crystal & symmetry & system & method & work function [eV] \\
\hline
iridium monoboride (IrB) & P-6m2 & (11-20)-oriented surface & ML-DFT-r2SCAN & 5.0 \\
Ti$_6$Cr$_7$Ga & R-3 & (21-34)-oriented surface & ML-DFT-r2SCAN & 3.7 \\
Gd$_5$Si$_3$N & Pnma & (101)-oriented surface & ML-r2SCAN+rVV10 & 3.1 \\
MgTiNi & Imm2 & (130)-oriented surface & ML-r2SCAN+rVV10 & 3.8 \\
Pt$_2$ZnGa$_2$ & P-3m1 & (0001)-oriented surface & ML-DFT-r2SCAN & 4.6 \\
Li$_2$SrGa & P4/nmm & (101)-oriented surface & ML-DFT-r2SCAN & 2.6 \\
V2Ga2N & P-3m1 & (10-13) surface & ML-r2SCAN+rVV10 & 4.2 \\
Sc$_{45}$V$_5$Mo$_2$C$_{26}$ & P3m1 & (10-12)-oriented surface & ML-DFT-r2SCAN & 3.2 \\